# Machine-learning estimates (not first-principles results)

Calculations on P2/c InNbO₄(110)/F4̄3m GaAs(111)B with ML-r²SCAN+rVV10 (remark: this method failed a lab check) yield a work of separation of 1.01 J/m^2. Calculations on Fddd Sc₂Te₃(001)/I4/mmm WSi₂(110) with ML-r²SCAN+rVV10 (remark: this method failed a lab check) yield a work of separation of 1.27 J/m^2. Calculations on C2/c ZnSiO3(100) on I41/amd NbBO4(110), fit 2 with ML-r²SCAN+rVV10 (remark: this method failed a lab check) yield a work of separation of 0.64 J/m^2. Calculations on P3̄m1 SrMg₂Sb₂(0001)/R3̄c Al₂O₃(011̄2) with ML-r²SCAN+rVV10 (remark: this method failed a lab check) yield a work of separation of 1.04 J/m^2. Calculations on P6₃/mmc Zn(0001)/Pcca BiGaO₃(010) with ML-r²SCAN+rVV10 (remark: this method failed a lab check) yield a work of separation of 0.45 J/m^2. Calculations on F4̄3m GaAs(110)/P6₃mc InN(0001)A with ML-r²SCAN+rVV10 (remark: this method failed a lab check) yield a work of separation of 1.46 J/m^2. With ML-r²SCAN+rVV10, we obtain for Pa3̄ ZnSe₂(110)/P4₁2₁2 TeO₂(101) (remark: this method failed a lab check) a work of separation of 0.44 J/m^2. Calculations on P4/mmm MnPt(110)/P4̄m2 CdZnTe₂(100) [zincblende (110)] with ML-r²SCAN+rVV10 (remark: this method failed a lab check) yield a work of separation of 1.54 J/m^2. Calculations on P4/nmm PrOCl(001) on P-6m2 TaN(11-20) with ML-r²SCAN+rVV10 (remark: this method failed a lab check) yield a work of separation of 1.08 J/m^2. With ML-r²SCAN+rVV10, we obtain for Amm2 BaTiO₃(010)/I4̄2d ZnSnP₂(110) (remark: this method failed a lab check) a work of separation of 1.23 J/m^2. Calculations on Pm3̄m TiRu(111)/Fd3̄m LaRh₂(111) with ML-r²SCAN+rVV10 (remark: this method failed a lab check) yield a work of separation of 4.15 J/m^2. Calculations on F4̄3m ZnSe(110)/Pnma SrH₂(100) with ML-r²SCAN+rVV10 (remark: this method failed a lab check) yield a work of separation of 1.05 J/m^2.